Properties predicted by machine learning for real and hypothetical materials (not calculations):

[ML-r2SCAN+rVV10] rhombohedral Sb8 Te3 (space group #166): enthalpy of formation = -0.04 eV per atom
[ML-r2SCANh] trigonal Cs1 Ga1 O8 Se2 (space group #147): enthalpy of formation = -1.24 eV per atom
[ML-r2SCAN+rVV10] LiGeTe2 (space group P2/m): enthalpy of formation = -0.46 eV per atom
[ML-r2SCAN] LiCo8Ru (space group I4/m): enthalpy of formation = 0.10 eV per atom
[ML-r2SCAN] orthorhombic Ba4 Sc3 V1 (space group #71): enthalpy of formation = 0.20 eV per atom
[ML-r2SCAN+U] orthorhombic F7 Fe2 N3 O8 Tl2 (space group #41): enthalpy of formation = -1.39 eV per atom
[ML-r2SCAN+U+rVV10] monoclinic Bi1 F6 Y1 (space group #5): enthalpy of formation = -3.47 eV per atom
[ML-r2SCAN+U] tetragonal As1 Cr1 O6 Ti1 (space group #102): enthalpy of formation = -2.36 eV per atom